Machine-learning estimates, not calculations

At the ML-predicted r2SCAN+rVV10 level, a Pd (111)/Ti-terminated Ti₃SiC₂ (0001) stack (remark: this method has passed no lab check, and failed one on pairs that react) shows a reversible work per unit area to separate the interface into two free surfaces of 5.64 J m-2.

According to ML-predicted r2SCAN+rVV10, Cmcm Pd3S(001) on R-3 ZnPdF6(01-12) (remark: this method failed a lab check: work of separation) has a work per unit area to separate the interface into two free surfaces of 1.58 J m-2.

At the ML-predicted r2SCAN+rVV10 level, P2/c InNbO4(010) on P21/m TiS3(001) shows a work per unit area to separate the interface into two free surfaces of 0.36 J m-2.

According to ML-predicted r2SCAN+rVV10, ZnSnSb₂ (100) (I4̄2d) with a CdSe (110) (F4̄3m) overlayer has a work per unit area to separate the interface into two free surfaces of 0.48 J m-2.